{"formula": "a-B43N26Cu21Hf10", "xc": "ML-r2SCAN meta-GGA", "remark": "a learned potential made the glass", "density [g/cm³]": 6.4}
{"formula": "amorphous Al77B16Ni7", "xc": "ML-r2SCAN meta-GGA", "remark": "a learned potential made the glass", "density [g/cm³]": 3.6}
{"formula": "amorphous Sn75Ga9In8Zn8 oxide", "xc": "ML-r2SCAN+rVV10", "remark": "a learned potential made the glass", "density [g/cm³]": 6.5}
{"formula": "amorphous Ba43Si42P15 oxide", "xc": "ML-r2SCAN+rVV10", "remark": "a learned potential made the glass", "density [g/cm³]": 4.0}
{"formula": "a-Si0.57Al0.43O0.99N0.53", "xc": "ML-r2SCAN+rVV10", "remark": "a learned potential made the glass", "density [g/cm³]": 2.9}
{"formula": "a-ZnO-SiO2 (36 mol% SiO2, balance ZnO)", "xc": "ML-r2SCAN+rVV10", "remark": "a learned potential made the glass", "density [g/cm³]": 4.1}
{"formula": "amorphous CaO-doped GeO2 (21 mol% CaO)", "xc": "ML-r2SCAN+rVV10", "remark": "a learned potential made the glass", "density [g/cm³]": 4.0}
{"formula": "amorphous As40In35S25", "xc": "ML-r2SCAN+rVV10", "remark": "a learned potential made the glass", "density [g/cm³]": 5.3}
{"formula": "amorphous Zr69Hf31 oxynitride with 30% N", "xc": "ML-r2SCAN+rVV10", "remark": "a learned potential made the glass", "density [g/cm³]": 6.9}
{"formula": "amorphous La44Co43Nb13 oxide", "xc": "ML-r2SCAN+rVV10", "remark": "a learned potential made the glass", "density [g/cm³]": 5.9}
{"formula": "a-Te84Se11Ga5", "xc": "ML-r2SCAN+rVV10", "remark": "a learned potential made the glass", "density [g/cm³]": 5.6}
{"formula": "amorphous Ba42La28Hf24Al6 oxide", "xc": "ML-r2SCAN+rVV10", "remark": "a learned potential made the glass", "density [g/cm³]": 6.3}
{"formula": "amorphous Ta57Ba43 oxide", "xc": "ML-r2SCAN+rVV10", "remark": "a learned potential made the glass", "density [g/cm³]": 6.7}
{"formula": "a-SnO2-WO3-GeO2-In2O3 (34.9 mol% WO3, 16.9 mol% GeO2 and 5.8 mol% In2O3, balance SnO2)", "xc": "ML-r2SCAN+rVV10", "remark": "a learned potential made the glass", "density [g/cm³]": 6.0}
{"formula": "a-La2O3-HfO2-Al2O3 (21.4 mol% HfO2 and 8.9 mol% Al2O3, balance La2O3)", "xc": "ML-r2SCAN+rVV10", "remark": "a learned potential made the glass", "density [g/cm³]": 6.4}
{"formula": "a-S55Si29Te16", "xc": "ML-r2SCAN+rVV10", "remark": "a learned potential made the glass", "density [g/cm³]": 2.6}
{"formula": "a-SiO2-TiO2-La2O3 (38.2 mol% TiO2 and 15.6 mol% La2O3, balance SiO2)", "xc": "ML-r2SCAN+rVV10", "remark": "a learned potential made the glass", "density [g/cm³]": 4.1}
{"formula": "amorphous Si54Hf46 oxynitride with 50% N", "xc": "ML-r2SCAN+rVV10", "remark": "a learned potential made the glass", "density [g/cm³]": 6.2}
{"formula": "amorphous Si45Ba28Ta17B10 oxide", "xc": "ML-r2SCAN+rVV10", "remark": "a learned potential made the glass", "density [g/cm³]": 4.4}
{"formula": "amorphous Mo oxynitride with 73% N", "xc": "ML-r2SCAN+rVV10", "remark": "a learned potential made the glass", "density [g/cm³]": 6.1}
{"formula": "a-Mo65Y18Te17", "xc": "ML-r2SCAN meta-GGA", "remark": "a learned potential made the glass", "density [g/cm³]": 8.0}
{"formula": "amorphous Fe84Mg16 oxide", "xc": "ML-r2SCAN+rVV10", "remark": "a learned potential made the glass", "density [g/cm³]": 4.9}
{"formula": "amorphous Si34In34Sn32 oxide", "xc": "ML-r2SCAN+rVV10", "remark": "a learned potential made the glass", "density [g/cm³]": 5.2}
{"formula": "a-Se60Ge24In14As2", "xc": "ML-r2SCAN+rVV10", "remark": "a learned potential made the glass", "density [g/cm³]": 4.8}